Surrogate-model predictions

[surrogate r²SCAN+rVV10] NbN(10-11) [P-6m2] on top of PbTe(110) [Fm-3m] (remark: this method failed a lab check: work of separation): work of interfacial separation = 1.78 J/m2
[surrogate r²SCAN+rVV10] Nd2O3(0001) [P-3m1] on top of SrGa2Te4(010) [Cccm]: work of interfacial separation = 0.61 J/m2
[surrogate r²SCAN+rVV10] Fm-3m SrTe(100) on F-43m AlSb(110): work of interfacial separation = 0.28 J/m2
[surrogate r²SCAN+rVV10] MoC(11-20) [P-6m2] on top of YPO4(110) [I41/amd] (remark: this method failed a lab check: work of separation): work of interfacial separation = 1.78 J/m2
[surrogate r²SCAN+rVV10] Ni3Sn4(001) [C2/m] on top of Y2C3(110) [I-43d]: work of interfacial separation = 2.17 J/m2
[surrogate r²SCAN+rVV10] ThNi2(0001) [P6/mmm] on top of HfO2(100) [P42/nmc] (remark: this method failed a lab check: work of separation): work of interfacial separation = 1.85 J/m2
[surrogate r²SCAN+rVV10] P63/mcm Zr5Si3(10-11) on P63/mmc Be(10-11): work of interfacial separation = 2.86 J/m2
[surrogate r²SCAN+rVV10] In(001) [I4/mmm] on top of RbGeI3(110) [Pm-3m] (remark: this method failed a lab check: work of separation): work of interfacial separation = 0.22 J/m2
[surrogate r²SCAN+rVV10] Nb5Ge3(110) [I4/mcm] on top of PbTe(110) [Fm-3m] (remark: this method failed a lab check: work of separation): work of interfacial separation = 1.96 J/m2
[surrogate r²SCAN+rVV10] Fm-3m Cs2TeCl6(100) on P-3m1 Rb2PtC2(10-10): work of interfacial separation = 0.3 J/m2
[surrogate r²SCAN+rVV10] NbP(103) [I41md] on top of CsPbBr3(010) [Pnma] (remark: this method failed a lab check: work of separation): work of interfacial separation = 0.68 J/m2
[surrogate r²SCAN+rVV10] PtSe2(0001) [P-3m1] on top of Ru(10-10) [P63/mmc]: work of interfacial separation = 2.13 J/m2
[surrogate r²SCAN+rVV10] ScS(100) [Fm-3m] on top of NdSb(100) [Fm-3m]: work of interfacial separation = 0.62 J/m2
[surrogate r²SCAN+rVV10] Fe(110) [Im-3m] on top of SrZrO3(001) [Pnma] (remark: this method failed a lab check: work of separation): work of interfacial separation = 1.69 J/m2
[surrogate r²SCAN+rVV10] CoSi(111) [P213] on top of LiPd(10-10) [P-6m2]: work of interfacial separation = 3.25 J/m2
[surrogate r²SCAN+rVV10] Fe3O4(100) [Fd-3m] on top of Nb2Se9(001) [P-1] (remark: this method failed a lab check: work of separation): work of interfacial separation = 0.78 J/m2
[surrogate r²SCAN+rVV10] ScAlN2(110) [Pmc21] [wurtzite (10-10)] on top of InGaAs2(112) [P-4m2] [zincblende (110)]: work of interfacial separation = 1.09 J/m2
[surrogate r²SCAN+rVV10] I-42d ZnSiAs2(110) on Fm-3m Li2S(110): work of interfacial separation = 1.12 J/m2
[surrogate r²SCAN+rVV10] Ti3Al(10-10) [P63/mmc] on top of V8N(100) [P42/mnm]: work of interfacial separation = 4.76 J/m2
[surrogate r²SCAN+rVV10] CuTe(001) [Pmmn] on top of IrSi(011) [Pnma]: work of interfacial separation = 0.66 J/m2
[surrogate r²SCAN+rVV10] Pt(100) [Fm-3m] on top of BaMoO4(101) [I41/a] (remark: this method failed a lab check: work of separation): work of interfacial separation = 0.7 J/m2
[surrogate r²SCAN+rVV10] CoAl(110)/zircon-type HfSiO4(100) interface (remark: this method failed a lab check: a work of adhesion's change between two substrates): work of separation (WoS) = 0.92 J/m2
[surrogate r²SCAN+rVV10] SrF2(111) [Fm-3m] on top of Pb3O4(110) [Pbam]: work of interfacial separation = 0.29 J/m2
[surrogate r²SCAN+rVV10] Ta(110)/CuAl2-type Mo2B(101) interface (remark: this method has passed no lab check, and failed one on pairs that react): work of separation (WoS) = 5.33 J/m2